Estimates for ideal, clean interfaces

According to ML-estimated r2SCAN+rVV10, cubic CsPbBr$_3$(110) covered by B1 LiF(100) has an interface separation energy of 0.19 J/m^2.

According to ML-estimated r2SCAN+rVV10, tetragonal Th$_2$N$_2$Te(101) covered by tetragonal AlGaAs$_2$(100) [zincblende (110)] has an interface separation energy of 0.77 J/m^2.

According to ML-estimated r2SCAN+rVV10, trigonal CaMg$_2$As$_2$(0001) covered by matlockite-type BaHBr(001) has an interface separation energy of 0.23 J/m^2.

According to ML-estimated r2SCAN+rVV10, TiSi$_2$(001) (Cmcm) covered by face-centered cubic Au(100) has an interface separation energy of 2.65 J/m^2.

At the ML-estimated r2SCAN+rVV10 level, Pm-3m LaMg(100) on P4/nmm BaHBr(001) (remark: this method failed a lab check: work of separation) shows an interface separation energy of 0.39 J/m^2.

According to ML-estimated r2SCAN+rVV10, cubic TiRu(110) covered by cubic Laves phase YRh$_2$(111) has an interface separation energy of 3.45 J/m^2.

According to ML-estimated r2SCAN+rVV10, orthorhombic Cr$_3$C$_2$(100) covered by orthorhombic PtGe(001) has an interface separation energy of 3.09 J/m^2.

At the ML-estimated r2SCAN+rVV10 level, tetragonal Zr$_9$S$_2$(001) covered by B1 TbTe(100) shows an interface separation energy of 1.75 J/m^2.

According to ML-estimated r2SCAN+rVV10, Fm-3m Ir(100) on R-3m Pt3Te4(0001) has an interface separation energy of 2.52 J/m^2.

According to ML-estimated r2SCAN+rVV10, Re(0001) bonded to PdSi(111) (MnP type) (remark: this method has passed no lab check, and failed one on pairs that react) has a work of interfacial separation per unit area of 3.85 J/m^2.

According to ML-estimated r2SCAN+rVV10, antifluorite Ir$_2$P(110) covered by CsCl-type TiTc(110) has an interface separation energy of 4.99 J/m^2.

According to ML-estimated r2SCAN+rVV10, Fm-3m Rh2P(100) on I-42m Zr3GeO8(001) (remark: this method failed a lab check: work of separation) has an interface separation energy of 1.79 J/m^2.